Surrogate-model predictions (not simulated directly):

Within ML-r²SCAN+rVV10, non-crystalline silicon gallium aluminum phosphorus oxynitride (Ga/(Si+Ga+Al+P) = 0.19, Al/(Si+Ga+Al+P) = 0.09, P/(Si+Ga+Al+P) = 0.06, N/(N+O) = 0.56) (remark: a learned potential made the glass) is found to have a density of 3.23 g/cm³.

non-crystalline In0.45Ge0.37Sn0.18O1.78 was studied in ML-r²SCAN+rVV10 (remark: a learned potential made the glass), where its density equals 5.96 g/cm³.

Within ML-r²SCAN+rVV10, amorphous Zr47Hf31La22 oxide (remark: a learned potential made the glass) is found to have a density of 6.85 g/cm³.

amorphous Co46B29Si25 was studied in ML-r2SCAN (remark: a learned potential made the glass), where its density equals 6.60 g/cm³.

Within ML-r²SCAN+rVV10, non-crystalline La0.44Pb0.31Sr0.15Ti0.1O1.32 (remark: a learned potential made the glass) is found to have a density of 6.52 g/cm³.

amorphous Zr–Si–Al–O (26.1 at.% Zr, 6.4 at.% Si, 1 at.% Al and 66.5 at.% O) was studied in ML-r²SCAN+rVV10 (remark: a learned potential made the glass), where its density equals 4.85 g/cm³.

Within ML-r²SCAN+rVV10, amorphous Zn58Ti20Sn15Ga7 oxide (remark: a learned potential made the glass) is found to have a density of 5.47 g/cm³.

Within ML-r²SCAN+rVV10, amorphous Ti43Hf39Lu18 oxide (remark: a learned potential made the glass) is found to have a density of 7.22 g/cm³.

amorphous Ge31S27Se38Pa4 was studied in ML-r²SCAN+rVV10 (remark: a learned potential made the glass), where its density equals 3.69 g/cm³.

amorphous In34Si34Sn26Ga6 oxide was studied in ML-r²SCAN+rVV10 (remark: a learned potential made the glass), where its density equals 5.13 g/cm³.

non-crystalline Zn0.55Si0.19Ga0.17Ge0.09O1.36 was studied in ML-r²SCAN+rVV10 (remark: a learned potential made the glass), where its density equals 4.62 g/cm³.

Within ML-r²SCAN+rVV10, amorphous Al42Zr38Ge20 oxynitride with 5% N (remark: a learned potential made the glass) is found to have a density of 4.44 g/cm³.